# Values estimated by a neural network (not calculations)

When PbZnCa (space group P6_3mc, #186) is calculated with ML-r2SCAN, the permittivity at 633 nm (ε1) is 13.
We ran ML-r2SCAN+rVV10 on ReCs2Br5I (space group I4mm, #107) and found that its hole mass (along c) is 2.6 m_e.
When RbInTe4 (space group P4/nbm) is calculated with ML-r2SCAN+rVV10 shifted to the HSE06 gap, the onset of direct absorption at 1 per μm is 1.6 eV.
When FeHfTa4 (space group P4/mmm, #123) is calculated with ML-r2SCAN, the lead of parallel spins over the best other order is -7 meV per magnetic atom.
When AuMo2Se4 (space group P-1) is calculated with ML-r2SCAN, the Poisson ratio is 0.31.
We ran ML-r2SCAN on GaLaY (space group R-3m, #166) and found that its states at Fermi level is 0.6 per eV per atom.
We ran ML-r2SCAN on ScTa2Nb6 (space group I4cm) and found that its interband ε2 (2 eV) is 14.
We ran ML-r2SCAN on Cu10Sn5Sb3Rh2 (space group P-62m, #189) and found that its bulk over shear modulus is 3.0.
We ran ML-r2SCAN on La2Pd3PtIn2 (space group P3m1) and found that its states at Fermi level with spin-orbit coupling is 0.50 per eV per atom.
We ran ML-r2SCAN on CuAuSr2N (space group P2_1/m, #11) and found that its states at Fermi level with spin-orbit coupling is 0.34 per eV per atom.
We ran ML-r2SCAN on NaAlSe2 (space group I-42d) and found that its electron mass (along c) is 0.25 m_e.
When Rb5SeS2 (space group P-3m1, #164) is calculated with ML-r2SCAN+SOC, the conduction spin splitting is 0 meV.
When KNb3O12Te2 (space group R32, #155) is calculated with ML-r2SCANh, of the electrons alone, at long wavelengths, the birefringence is 0.23.
When PtNiCaSi2 (space group I-4m2, #119) is calculated with ML-PBEsol, the states at Fermi level is 0.57 per eV per atom.
We ran ML-r2SCAN on Rh2NbSc5 (space group I4/mmm, #139) and found that its elastic constant (C66) is 35 GPa.
When HfLi2Br6 (space group R-3, #148) is calculated with ML-r2SCAN+rVV10, the formation energy with spin-orbit coupling is -1.7 eV/atom.